Output of a DFT surrogate for known or invented materials (not first-principles results):

With ML-r2SCAN+rVV10, we obtain for tetragonal Hf3Te2(001) on top of cubic Si(100), fit 2 (remark: this method failed a lab check) a work of separation of 0.64 J/m². Calculations on I-4 Ni3P(101) on Pnma YAlO3(001), fit 3 with ML-r2SCAN+rVV10 (remark: this method failed a lab check) yield a work of separation of 1.63 J/m².